Estimates, from a fitted model

Columns: ML-estimated elastic constant C33 [GPa]; ML-estimated bulk modulus [GPa]; ML-estimated shear modulus μ [GPa]; ML-estimated volume per atom [Å^3]; ML-estimated indentation hardness [GPa]
ZnMg2, 96 45.8 25.2 19.33 2.6
GaB2, 287 155 89 9.42 13
Hf2V3Si3, 323 165 105 15.07 12
BaIF0.8Br0.2, 34.0 33.8 15.1 30.5 1.1
NiHBr3, 24.0 17.0 9.9 22.2 1.3
La3Si2, 89 56 29.9 28.3 3.8
SmCo3IFe, 135 87 31.0 17.68 4.2
Cu0.3Ag0.7B1.97, 290 176 88 9.67 15
Pr2Ga7Pd, 141 82 40.4 19.36 3.5
Mo5GeB2, 397 272 139 12.71 16
CrNi2B2N, 404 238 123 8.65 12
RbLiWO4, 36.1 23.0 12.3 17.92 2.3
Si2GeTiFe3, 321 181 102 12.61 11
ZnN4, 79 31.8 15.8 13.85 2.6
Li2.7Cu0.3N (space group P6/mmm), 145 55 41.8 10.68 5.0
MgNbO2 (space group R-3m), 382 197 126 10.28 11
Mg0.029Hf0.029Ga0.0188Al0.9232N, 346 197 115 10.70 17
Mn0.98Mg0.0092Co0.0008Ca0.01CO3, 130 112 47.8 10.33 2.4
CsBi2PSe2S4, 41.8 22.3 11.8 28.4 1.1
Rb3PS3, 38.2 16.5 7.7 31.1 0.79
MoHf2O6, 379 207 93 11.57 12
NiSF8, 30.7 16.8 10.4 13.13 1.6
MoTe1.9S0.1, 53 40.4 29.7 24.5 2.4
HgF0.6Br0.4, 78 31.7 11.1 22.8 0.57